# Properties predicted by machine learning for possibly hypothetical materials (not first-principles results)

Calculations on the BeTe (10-10) surface [P63mc, No. 186] with ML-r2SCAN+rVV10 yield a VBM depth below vacuum of 5.45 eV.

With ML-r2SCAN+rVV10, we obtain for gallium-hydrogen glass (91 at.% Ga and 9 at.% H, ρ = 3.112 g/cm³) (remark: a learned potential made the glass) a Young's modulus E of 148 GPa.

Calculations on Sr2GeTe2As4RhS6 [Cm, No. 8] with ML-r2SCAN and r2SCAN+rVV10 yield an ε(0) of 21.2.

With ML-r2SCAN, we obtain for Sr2AuGeNb2 [C2/m, No. 12] a shear modulus μ of 27.2 GPa.